Estimates, from a fitted model

compound | ML-estimated highest phonon frequency [wavenumbers]
KSr3NdTi3O11: 800
P0.03As0.97Se: 320
Cu2(CoO3)(OH): 1700
Rb2PtN2: 1100
Sr3MgTa2O9: 850
Br4Li2Mn: 260
orthorhombic Cs2HgBr3.9Cl0.1 (Pnma): 210
HoEr4In4Rh2: 200
MnC34O4: 1900
CsO3: 1200
Cr2S6W: 430
ErBiO3: 620
stannite Ag2CdSnSe4: 230
NiGa2S3.92O0.08: 490
Br4Pd: 280
KAl3P3FeO14: 1300
LaNdIr2O7 (Fd-3m): 680
CePtO3: 610
cubic Eu2SrAlS6 (Fm-3m): 410
Si0.6N0.4: 820
In4SiC18O26: 2200
Cu2N2: 880
Ge2SN2: 810
K3OCl: 290